Machine-learning estimates, not calculations

Task: estimate the ML-predicted HSE06 result for a Re_Hf substitution paired with a Cu interstitial in baddeleyite-type HfO2.
Answer: binding energy of the pair in charge state +1 0.54 eV

Q: What does ML-estimated HSE06 give for a complex of substitutional Al on the Si sublattice and substitutional Cl on the C sublattice in 4H-SiC?
A: The fixed-charge binding energy for Al_Si(-1) + Cl_C(0) → Al_Si–Cl_C(-1) is 0.91 eV.

Task: estimate the estimated HSE06 result for a nearest-neighbor pair of Zn substituting for Al and Fe substituting for Al in corundum (Al2O3).
Answer: defect-pair binding energy for Fe_Al(+1) + Zn_Al(-1) → Fe_Al–Zn_Al(0) 0.69 eV

Task: estimate the estimated HSE06 result for gallium substituting for carbon next to substitutional sulfur on the carbon sublattice in cubic diamond (C).
Answer: reaction energy gain for Ga_C(-1) + S_C(+2) → Ga_C–S_C(+1) 2.71 eV